formula	symmetry	theory	index of refraction
BSF	R3m	ML-hybrid DFT (HSE06)	1.85
Cs6Zn2Cd3Ge2F20	I4/mmm	ML-hybrid DFT (HSE06)	1.607
Sr3CaLa2F14	F-43m	ML-hybrid DFT (HSE06)	1.510
SrSnS2	P21/c	ML-hybrid DFT (HSE06)	2.65
CoZnCr2O8	P4/mmm	ML-hybrid DFT (HSE06)	2.15
SrCo2Ni3Mo2O12	P-1	ML-hybrid DFT (HSE06)	2.17
LaK5F8	I-4m2	ML-hybrid DFT (HSE06)	1.399
MgCo2O6	Pmn21	ML-r2SCAN+U and HSE06	2.77
Ba2LaAlS5	P-1	ML-r2SCAN and r2SCAN+rVV10	2.19
Ga3RhO6	R-3	ML-r2SCAN, of the electrons alone, at long wavelengths	2.27
SrZrV2O8	I-4m2	ML-hybrid DFT (HSE06)	2.00
Si13GeC17	I41	ML-hybrid DFT (HSE06)	2.63
Sc2TeO6	P321	ML-r2SCAN, of the electrons alone, at long wavelengths	2.00
K7Mo3O13	P-1	ML-PBEsol+U	1.647
ZnIn2O4	Pnma	ML-r2SCAN, of the electrons alone, at long wavelengths	2.06
LaBO3	P63/mmc	ML-DFT (r2SCAN)	1.86
CsKCl2	C2/c	ML-hybrid DFT (HSE06)	1.532
Y8Se13	R32	ML-HSE06, on the structure from r2SCAN+U, of the electrons alone, at long wavelengths	2.68
CsSr(SiO3)F	P-62m	ML-DFT (r2SCAN)	1.618
CoPtAg2O4	P2/m	ML-DFT (r2SCAN)	2.97
Ca2Zr3O8	P3	ML-DFT (r2SCAN)	1.99
N	Fd-3m	ML-DFT (r2SCAN)	1.537
Ca3P2O3S4	Imm2	ML-r2SCAN+U and HSE06	1.99
AuTi4(AsO4)6	P-1	ML-hybrid DFT (HSE06)	1.90
Tl2PbCu(MgO2)6	Fmmm	ML-r2SCAN and HSE06	2.01
ErAgS2	I41md	ML-hybrid DFT (HSE06)	2.51
BaCaSc4O8	Pmc21	ML-PBE0, of the electrons alone, at long wavelengths	1.99
Mg2Ti3O8	C2/c	ML-r2SCAN, of the electrons alone, at long wavelengths	2.13
Ba3Sr2Ta4O15	P-3m1	ML-DFT (r2SCAN)	2.08
MgZn2N2	Cmce	ML-hybrid DFT (HSE06)	2.54
Mo5Se6S4	R-3c	ML-HSE06+D3, of the electrons alone, at long wavelengths	3.41
Ba3CuO6	Cmc21	ML-hybrid DFT (HSE06)	2.11